Estimates for ideal, clean interfaces

At the estimated r2SCAN+rVV10 level, Ti2N (111) (P4_2/mnm) on a SrTe (100) (Fm-3m) substrate (remark: this method failed a lab check: work of separation) shows a work of separation (WoS) of 1.1 J/m^2.
According to estimated r2SCAN+rVV10, Na (110) (Im-3m) on a PbZrO3 (100) (Pbam) substrate (remark: this method failed a lab check: work of separation) has a work of separation (WoS) of 1 J/m^2.